Machine-learning estimates, not calculations

ML-predicted r²SCAN+rVV10 gives Pm-3m YZn(110) on Immm Sr2PdO3(001) (remark: this method failed a lab check: work of separation) a work of separation of 1.71 J/m².